# Predictions of a model fitted to DFT for materials that may not exist

Formula; Space group; Functional; Estimated E_gap [eV]
Na2BiAlS4; C2/m; ML-HSE; 2.45
C8H2Mg2O6; R3m; ML-HSE; 4.45
Li3HTe; C2; ML-GW (G0W0 from HSE06); 4.67
Sr3H5Cl; C2; ML-HSE; 3.82
Sr3V10PbO24; P-1; ML-HSE; 2.31
BaZnSb2O5; I-4c2; ML-GW (G0W0 from r2SCAN); 3.87
Rb2CuFeF6; Fm-3m; ML-HSE; 1.63
MgRhSi; Pnma; ML-HSE; 0.00
Ra2B2SiO7; P-421m; ML-HSE; 6.24
KTl4Ir4O4F18; P31m; ML-HSE; 0.13
Fr2Be3S4; Ibam; ML-HSE; 4.17
InAl7Te16O44; P1; ML-HSE; 4.12